Properties predicted by machine learning for materials that may not exist.

ML-r2SCAN predicts that Ti2VPdN (No. 123) has an interband ε2 (1 eV) of 31.